Estimates, from a fitted model

ML-estimated tensile modulus [GPa]
HfGa0.0097C0.9603, 440
InFe2S, 98
Hf0.9Tm0.1Cr2, 160
Li9BSbN3, 81
Ti0.54Ta0.38V0.068Ir0.012C, 496
Zr3Mo2, 106
CeSi10Cu6Ni16Ir, 210
Mg4Hf3Fe6Au2, 148
Hg3Sn4 (C2/m), 30.8
BaIr2.5Pd2.5, 158
Nb1.67Mn1.33 (P63/mmc), 221
Sm2BaAl2O7, 239
CrS4Sc2, 90
Fe0.2Ir0.8B, 286
Mn2W, 289
Cs3Ir2O4, 52